Estimated by a model fitted to DFT

With ML-predicted HSE06, we obtain for K substituting for Ti adjacent to Sn on the Ti sublattice in tetragonal SrTiO3 [I4/mcm] (remark: shallow levels aren't counted) a +1/-1 thermodynamic level (from VBM) of 0.88 eV.
Calculations on Br on O's site next to interstitial Li in monoclinic HfO2 with surrogate HSE06 (remark: shallow levels aren't counted) yield a thermodynamic charge transition level (+2/0) from the valence band of 4.92 eV.
With estimated HSE06, we obtain for B on Al's site next to Ca on Al's site in α-Al2O3 (remark: shallow levels aren't counted) a transition level above valence band (+3/+2) of 0.02 eV.
With ML-predicted HSE06, we obtain for N on O's site next to Sn on Ge's site in rutile GeO2 (remark: shallow levels aren't counted) a ε(+3/0) above the valence band maximum of 0.44 eV.
Calculations on Fe on Sc's site next to Ga on Sc's site in bixbyite Sc2O3 with ML-estimated HSE06 (remark: shallow levels aren't counted) yield a thermodynamic charge transition level (0/-1) from the valence band of 3.24 eV.
Calculations on a Sn_Zr substitution paired with a sodium atom at an interstitial site in monoclinic ZrO2 with ML-predicted HSE06 (remark: shallow levels aren't counted) yield an energy of the +1/-1 transition above the valence band top of 3.97 eV.
With surrogate HSE06, we obtain for the Cl_C-Na_i complex in 4H-SiC (remark: shallow levels aren't counted) a transition level above valence band (+2/+1) of 2.07 eV.
Calculations on S on Si's site next to interstitial Ni in diamond cubic Si [Fd-3m] with ML-estimated HSE06 (remark: shallow levels aren't counted) yield a position of the +1/0 level above the VBM of 0.68 eV.
Calculations on the Te-on-O substitution as a nearest neighbour of the C-on-O substitution in wurtzite BeO with ML-predicted HSE06 (remark: shallow levels aren't counted) yield a 0/-2 level, VBM-referenced of 5 eV.
Calculations on a Nb_Ga substitution next to O on the N site in wurtzite GaN with ML-HSE06 (remark: shallow levels aren't counted) yield a location of ε(+3/+2) above the valence band edge of 1.29 eV.
With ML-predicted HSE06, we obtain for a Cl atom at an interstitial site beside Ga in place of one C atom in C [Fd-3m] (remark: shallow levels aren't counted) a location of ε(0/-1) above the valence band edge of 4.15 eV.
With ML-HSE06, we obtain for a vacancy left by a missing P atom in the first coordination shell of the N_i defect in zinc-blende InP (remark: shallow levels aren't counted) a transition level above valence band (+1/0) of 0.49 eV.